# ML estimates for real and hypothetical materials (not calculations)

FeCr2SeS3 [Cm, #8] by ML-hybrid DFT (HSE06) => electronic contribution to the dielectric constant 9.1
Rh, dilute Zr impurity by ML-DFT (r2SCAN) => dissolution energy from the elemental solute -2.34 eV